Machine-learning estimates, not calculations

According to surrogate r²SCAN+rVV10, PtGe₂(110) [Pnnm] on Zr(0001) [P6₃/mmc] has a work of separation per unit area of 3.37 J m⁻².
According to surrogate r²SCAN+rVV10, Fd-3m SrPd2(100) on Pnma SrSnO3(010) (remark: this method failed a lab check: work of separation) has a work of separation per unit area of 2.09 J m⁻².
At the surrogate r²SCAN+rVV10 level, In(001) [I4/mmm] on MnF₂(100) [P4₂/mnm] (remark: this method failed a lab check: work of separation) shows a work of separation per unit area of 0.4 J m⁻².
According to surrogate r²SCAN+rVV10, Mo₃B₂(100) [P4/mbm] on TaP(101) [I4₁md] has a work of separation per unit area of 4.06 J m⁻².